Learned estimates of DFT results (not first-principles results).

We ran ML-r²SCAN on the gallium titanium tin oxide Ga$_2$Ti$_2$Sn$_2$O$_9$ (Pbam, #55) (at 300 K) and found that its isotopically pure lattice thermal conductivity is 2.47 W m-1 K-1.